Surrogate-model predictions

* copper(111) grown on LaMg(100): ML-r2SCAN+rVV10 work of separation 2.46 J/m²
* niobium(110) grown on YAG(110): ML-r2SCAN+rVV10 (remark: this method failed a lab check: work of separation) work of separation 2.12 J/m²
* P4/nmm CaHI(001) on Pnma Ca2Ge(001): ML-r2SCAN+rVV10 work of separation 0.33 J/m²
* Co2MnSn(100) grown on cadmium tin arsenide (100): ML-r2SCAN+rVV10 (remark: this method failed a lab check: work of separation) work of separation 2.65 J/m²
* P6/mmm NbB2(0001) on Fd-3m Pd13Te3(111): ML-r2SCAN+rVV10 work of separation 4.34 J/m²
* lithium hydride (100) grown on Si3Ge(110) [diamond structure (100)]: ML-r2SCAN+rVV10 work of separation 0.82 J/m²
* Cmcm YSi(010) on Fm-3m PrH2(110): ML-r2SCAN+rVV10 work of separation 1.42 J/m²
* dizirconium silicide (101) grown on silicon ditelluride (0001): ML-r2SCAN+rVV10 work of separation 2.46 J/m²
* Fd-3m CoCr2O4(110) on Pnma Nd2S3(101): ML-r2SCAN+rVV10 work of separation 1.3 J/m²
* P63/mmc Ta2AlC(0001) on I-4 InPS4(100): ML-r2SCAN+rVV10 (remark: this method failed a lab check: work of separation) work of separation 2.61 J/m²
* thorium dioxide (111) grown on trigonal lanthanum oxide (01-11): ML-r2SCAN+rVV10 work of separation 1.49 J/m²
* lead(100) grown on platinum ditelluride (0001): ML-r2SCAN+rVV10 work of separation 0.64 J/m²
* diplatinum silicide (101) grown on RbErO2(0001): ML-r2SCAN+rVV10 (remark: this method failed a lab check: work of separation) work of separation 0.5 J/m²
* manganese bismuth (10-10) grown on silver gallium selenide (101): ML-r2SCAN+rVV10 (remark: this method failed a lab check: work of separation) work of separation 0.66 J/m²
* Cmcm HfGe2(010) on I-42d ZnGeAs2(100): ML-r2SCAN+rVV10 (remark: this method failed a lab check: work of separation) work of separation 1.63 J/m²
* iridium(001) deposited on niobium monoboride (010): ML-r2SCAN+rVV10 (remark: this method has passed no lab check, and failed one on pairs that react) work of separation 5.87 J/m²